Surrogate-model predictions

CsCl-type PrCd(110)/tetragonal CuInS₂(110) by ML-estimated r2SCAN+rVV10 (remark: this method failed a lab check: work of separation) → work of separation 2 J/m²
tetragonal AgAlS₂(110)/orthorhombic ZnSiN₂(100) by ML-estimated r2SCAN+rVV10 → work of separation 1.44 J/m²
cubic BaNbO₃(100)/bcc Mo(100) by ML-estimated r2SCAN+rVV10 → work of separation 2.92 J/m²
cubic ZrRu(110)/C15 LuIr₂(110) by ML-estimated r2SCAN+rVV10 → work of separation 4.29 J/m²
P63/mmc Ti3AlC2(0001) on Pmmn Ag3Sn(100) by ML-estimated r2SCAN+rVV10 → work of separation 3.54 J/m²
orthorhombic V₂C(111)/tetragonal VNi₃(101) by ML-estimated r2SCAN+rVV10 → work of separation 5.07 J/m²
rutile IrO₂(101)/cubic ZrN(100) by ML-estimated r2SCAN+rVV10 → work of separation 3.89 J/m²
trigonal SiTe₂(011̄1)/tetragonal Hf₅Te₄(110) by ML-estimated r2SCAN+rVV10 → work of separation 1.29 J/m²
P63/mmc BaNiO3(10-10) on Pnna BiTaO4(010) by ML-estimated r2SCAN+rVV10 → work of separation 1.27 J/m²
cubic Laves phase YPt₂(111)/cubic SiC₂N₄(111) by ML-estimated r2SCAN+rVV10 (remark: this method failed a lab check: work of separation) → work of separation 1.91 J/m²
β-Mg₂Si(110)/rhombohedral BiAlO₃(112̄0) by ML-estimated r2SCAN+rVV10 → work of separation 2.28 J/m²
cubic HfN(100)/cubic InP(110) by ML-estimated r2SCAN+rVV10 (remark: this method failed a lab check: work of separation) → work of separation 1.35 J/m²